Y12Cu6Sn [C2]; ML-r²SCAN; Drude plasma energy ħΩ_p 1.45 eV
Al5As3Se3 [Pmc21]; ML-r2SCAN and r2SCAN+rVV10; ion-clamped dielectric constant 6.65
NaEu2S3 [Immm], (010) surface; ML-RPBE; Cl adsorption energy (RPBE) -0.57 eV
Ni<sub>5</sub>Ga<sub>3</sub>/CdTe (001) stack; ML-r²SCAN; interfacial energy per unit area (γ<sub>int</sub>) 1.06 J/m²
HgZrO3 [Pmc21]; ML-r²SCAN; effective hole mass 2.11 mₑ
amorphous Si70Sc23Ta7 oxide; an ML model of a learned potential; density 2.83 g/cm3
amorphous N47Pb29P24 oxynitride with 31% N; ML-r2SCAN with HSE06's shift (remark: a learned potential made the glass; this method failed a lab check); predicted band gap energy by the Tauc method 3.70 eV
PtPd<sub>3</sub>Si<sub>2</sub> [Pmc2<sub>1</sub>]; ML-r²SCAN; ΔE<sub>f</sub> -0.69 eV per atom
ZnPtPd [Cmmm]; ML-r²SCAN; predicted energy gap 0.00 eV
AlCs<sub>3</sub>N<sub>2</sub> (110) surface [P2<sub>1</sub>/c]; ML-r²SCAN; VBM depth below vacuum 1.49 eV
Nb<sub>2</sub>CS<sub>2</sub>/GaSe monolayer contact; ML-r2SCAN+rVV10 with HSE06 band edges (remark: this method failed a lab check); electron barrier height 2.23 eV
CsLiSO4 [Pna21], (100) surface; ML-r²SCAN; surface formation energy 0.34 J/m²
AlBeBON<sub>2</sub> [R3m]; ML-r²SCAN; ε<sub>s</sub> 9.2
a-Hf-Mg-O (cation ratio Hf:Mg = 74:26); ML-r2SCAN with HSE06's shift (remark: a learned potential made the glass; this method failed a lab check); predicted band gap energy by the Tauc method 5.58 eV
Li<sub>2</sub>BON [Cm]; ML-r²SCAN; predicted energy gap 4.50 eV
NiCeKS<sub>3</sub> [Cmcm]; ML-r2SCAN+rVV10; effective hole mass 6.3 mₑ
Ga<sub>3</sub>NiCo<sub>2</sub> [P4/mmm]; ML-r²SCAN; elastic shear modulus 80 GPa
Bi<sub>4</sub>Ba<sub>8</sub>O<sub>3</sub> [C2]; ML-r2SCAN+rVV10; ΔE<sub>f</sub> -1.80 eV per atom
Ge<sub>3</sub>As<sub>2</sub>Ba<sub>6</sub> [R3m]; ML-r2SCAN+rVV10 (remark: without LO-TO splitting); top zone-centre optical mode 199 cm^-1
Hf1 Mn2 Ni2 Ru2 Zr1(100) surface [Cm]; ML-r²SCAN; work function Φ 3.95 eV
NpPa<sub>6</sub>N<sub>12</sub> [R-3]; ML-r²SCAN (remark: without LO-TO splitting); top zone-centre optical mode 731 cm^-1
TlSbCl<sub>4</sub> [Pnma]; ML-HSE; ion-clamped dielectric constant 3.97
Cr<sub>2</sub>AlTi<sub>3</sub>Ta<sub>3</sub>O<sub>18</sub> [Pna2<sub>1</sub>]; ML-r²SCAN; ion-clamped dielectric constant 5.56
TiRe/H-terminated diamond (111) stack; ML-r²SCAN; interfacial energy per unit area (γ<sub>int</sub>) 1.29 J/m²